ML estimates for possibly hypothetical materials (not simulated directly):

We ran ML-r2SCAN+rVV10 on a-(SiO2)0.754(P2O5)0.138(B2O3)0.06(ZrO2)0.048 (remark: a learned potential made the glass) and found that its ΔE_form is -2.79 eV atom⁻¹.

When Sr(PF6)Br (R3m) is calculated with ML-r2SCAN meta-GGA, the formation enthalpy is -3.08 eV atom⁻¹.